Note: every value here is a machine-learned estimate of the named method's result; none was calculated or measured. Some random noise has been added.

In the ML-estimated HSE06 hybrid DFT description of the defect in diamond cubic Si made by adding the N interstitial to a monovacancy with four Te substituted in its first shell, the interstitial binding energy (relative to the existing neutral cluster and a distant neutral interstitial, positive if bound) is 1.2 eV.
Note that the ML-estimated HSE06 hybrid DFT binding energy of the complex (isolated defects minus complex) for neutral pair from neutral constituents for the Na_i–Fe_Ga complex in GaP is about 0.57 eV.
ML-estimated r2SCAN meta-GGA puts the work of separation for hafnium germanate (001) (scheelite type) covered first with S at a dose of 6.0e14 cm^-2 and then with gold(001) (remark: not checked against measurements) at 0.1 J m⁻².
Note on the thallium(0001)/molybdenum diboride (01-12) (rhombohedral molybdenum diboride type) boundary decorated with 1.4e15 atoms/cm² of F (remark: this method has passed no lab check, and failed one on pairs that react): relaxed film-substrate work of separation with ML-estimated r²SCAN+rVV10 is 1.05 J m⁻².
In the ML-estimated HSE06 hybrid DFT description of one Cl atom in an interstitial position trapped by a vacant site bordered by one S in substitutional positions in diamond cubic Si, the interstitial binding energy (relative to the existing neutral cluster and a distant neutral interstitial, positive if bound) is 4.3 eV.
Q: What is the ML-estimated r2SCAN meta-GGA separation energy per unit area (after relaxation, impurity kept on the side that minimizes the energy) for chromium(110) on hafnium oxide (101) (tetragonal zirconia structure) with 5.4 S atoms per square nanometre where the two meet (remark: not checked against measurements)? A: 0.3 J m⁻².
The predicted segregation energy per dopant atom for the Cr_i defect at an interface site in the antimony/SiGe(001) stack (remark: an idealized interface), using ML-estimated r2SCAN meta-GGA, is -1.0 eV.
ML-estimated r²SCAN+rVV10 relaxed work of separation (impurity left on the energetically preferred surface) for the interface between titanium nitride (001) and zirconia(-111) (baddeleyite structure) containing 11.3 atoms/nm² of C (remark: this method failed a lab check: a work of adhesion's change between two substrates): 1.27 J m⁻².
Within the ML-estimated r2SCAN meta-GGA approximation, the best-site segregation energy for an extra O atom between lattice sites where a-Ba0.8La0.2O1.1 meets silicon(001) (remark: an idealized interface; a learned potential made the glass) takes the value -0.7 eV.
We consider substitutional Y neighboring Sc at an interstitial site (Y_Si–Sc_i) in Si (elemental silicon), for which the ML-estimated HSE06 hybrid DFT complex binding energy for neutral pair from neutral constituents (energy cost of separating the pair) is 2.40 eV.
The value we adopt for the ML-estimated HSE06 hybrid DFT pairing energy (neutral defects, energy released on pairing) of W on Ge's site next to interstitial Co in diamond-cubic Ge (Fd-3m) is 1.77 eV.
Checked the ML-estimated r2SCAN meta-GGA best-site segregation energy for a single Sb atom replacing Ge sitting between the bismuth film and the germanium(001) surface (remark: an idealized interface) and got -0.8 eV.
For the work of separation (relaxed, with the impurity staying on whichever surface gives the lower energy) for the aluminum(001)/molybdenum disilicide (001) (molybdenum disilicide type) interface with 9.8e14 Zr atoms per square centimetre (remark: not checked against measurements), the ML-estimated r2SCAN meta-GGA value is 3.3 J m⁻².
For 1L molybdenum disulfide with one Ca atom in place of a host Mo atom sitting right next to one Hf atom adsorbed on the sheet, we find the ML-estimated HSE06 hybrid DFT complex binding energy (sum of the two neutral formation energies minus that of the neutral pair) to be about 2.0 eV.
At the ML-estimated r2SCAN meta-GGA level, the interfacial work of separation for Al3Sc(111)/tantalum hemicarbide (0001) (anti-CdI2 type) with S at 3.7 atoms per nm² between film and substrate (remark: not checked against measurements) is about 1.5 J m⁻².
For a system consisting of Pd at an interstitial site at the YGa6/germanium(001) interface (remark: an idealized interface), the ML-estimated r2SCAN meta-GGA dopant segregation energy (best interface site relative to the semiconductor interior, negative if the interface is preferred) is -1.98 eV.
The ML-estimated r²SCAN+rVV10 value of the relaxed work of separation for an overlayer of copper(111) on hafnium germanate (001) (scheelite type) with 5.7e14 atoms/cm² of B at the buried interface (remark: this method failed a lab check: a work of adhesion's change between two substrates) is 1.2 J m⁻².
Method: ML-estimated HSE06 hybrid DFT; property: binding energy (positive if they attract) (between neutral defects); structure: the Bi_O-Na_i associate in orthorhombic Si2N2O (disilicon dinitride oxide) (Cmc21, No. 36); value: 3.4 eV.
